Estimates, from a fitted model

# ML-estimated static dielectric constant; ML-estimated energy of formation [eV/atom]; ML-estimated thermal conductivity k [W/(m K)]; ML-estimated rigidity modulus [gigapascals]
HfBi$_{6}$Se$_{11}$ (hafnium bismuth selenide) is 89 -0.48 0.71 20.5
Sb$_{9}$Br$_{2}$ is 55 -0.16 0.83 14.5
SrC3ICl10 is 4.53 -0.79 0.94 4.79
C$_{2}$CaLi$_{2}$O$_{5}$ is 7.0 -2.2 2.70 29.3
Na$_{2}$H$_{6}$IrO$_{6}$ is 7.3 -1.2 2.12 19.8
Ni2HoNbTb0.0009Ce0.0171O6.036 is 17.1 -2.5 2.83 79
CsTaO3 [Amm2] is 184 -2.9 3.22 52
RbCrF$_{4}$ (rubidium chromium fluoride) is 6.1 -3.1 1.85 30.2
Ba$_{2}$Gd$_{0.1}$Yb$_{0.9}$NbCe$_{0.018}$O$_{6.036}$ is 34.7 -3.5 2.83 70
Na$_{2}$CaV$_{4}$S$_{12}$ (sodium calcium vanadium sulfide) is 10.5 -1.1 1.26 16.5
Ca$_{1.92}$Nd$_{0.04}$Ce$_{0.04}$MgSi$_{0.1}$Ge$_{1.9}$S$_{7}$ is 10.9 -1.3 1.18 21.4
Sc$_{0.38}$In$_{0.62}$N (scandium indium nitride) is 17.6 -0.8 13.7 65
BiNb$_{0.97}$S$_{0.03}$Cu$_{0.007}$V$_{0.006}$O$_{4.022}$ is 55 -2.2 1.39 43.8
BaTi$_{2}$PbO$_{6}$ (barium titanium lead oxide) [No. 99] is 402 -3.0 2.35 61
Ca$_{2}$ZnSi$_{1.8}$Ge$_{0.2}$O$_{7}$ is 11.3 -3.1 2.19 36.0
Sr$_{3}$NO$_{6}$ is 13.0 -2.2 1.56 32.7